Estimated by a model fitted to DFT

1. m-zirconium oxide, Sn<sub>Zr</sub>-H<sub>i</sub> associate: estimated DFT-HSE06 association energy (Sn<sub>Zr</sub> (q = 0) + H<sub>i</sub> (q = +1) -> (Sn<sub>Zr</sub>-H<sub>i</sub>) (q = +1), positive means attraction) 0.15 eV
2. corundum (aluminium oxide), Ca<sub>Al</sub>-Ta<sub>Al</sub> associate: surrogate DFT-HSE06 association energy (Ca<sub>Al</sub> (q = -1) + Ta<sub>Al</sub> (q = +2) -> (Ca<sub>Al</sub>-Ta<sub>Al</sub>) (q = +1), positive means attraction) 1.15 eV
3. 4H-carborundum (No. 186), Al<sub>Si</sub>-Cu<sub>Si</sub> associate: ML-predicted DFT-HSE06 association energy (neutral pair from neutral constituents, positive means attraction) 0.25 eV
4. wurtzite aluminium nitride, Re<sub>Al</sub>-Cl<sub>i</sub> associate: ML-predicted DFT-HSE06 (remark: shallow levels aren't counted) (+1/0) charge transition level above the VBM 2.98 eV
5. IGZO (P2/m, No. 10), K atom occupying a Zn lattice site complexed with a vacant In site, an ordered alloy: surrogate DFT-HSE06 (remark: shallow levels aren't counted) (0/−1) charge transition level above the VBM 1.28 eV
6. alpha-quartz germanium oxide (No. 152), N<sub>O</sub>-W<sub>Ge</sub> associate: estimated DFT-HSE06 (remark: shallow levels aren't counted) (+1/0) charge transition level above the VBM 4.18 eV
7. hexagonal boron nitride, Se<sub>N</sub>-F<sub>i</sub> associate: surrogate DFT-HSE06 association energy (Se<sub>N</sub> (q = +1) + F<sub>i</sub> (q = +1) -> (Se<sub>N</sub>-F<sub>i</sub>) (q = +2), positive means attraction) -0.5 eV
8. zinc-blende indium(III) phosphide, As<sub>In</sub>-B<sub>In</sub> associate: surrogate DFT-HSE06 association energy (As<sub>In</sub> (q = +2) + B<sub>In</sub> (q = 0) -> (As<sub>In</sub>-B<sub>In</sub>) (q = +2), positive means attraction) 0.03 eV
9. cassiterite (stannic oxide), Ca<sub>Sn</sub>-Si<sub>Sn</sub> associate: surrogate DFT-HSE06 association energy (Fermi level in the middle of the gap, positive means attraction) 0.63 eV
10. zinc-blende Si<sub>0.5</sub>Ge<sub>0.5</sub>, Cu<sub>Si</sub>-P<sub>Si</sub> associate, ordered alloy: ML-predicted DFT-HSE06 (remark: shallow levels aren't counted) (−1/−2) charge transition level above the VBM 0.89 eV
11. magnesia (No. 225), Va<sub>O</sub>-mediated Br<sub>O</sub> diffusion, rock-salt, charge state +3: ML-DFT-r2SCAN migration barrier 2.44 eV
12. aluminium (No. 225), Va<sub>Al</sub>-mediated P<sub>Al</sub> diffusion, fcc: surrogate DFT-r2SCAN migration barrier 0.97 eV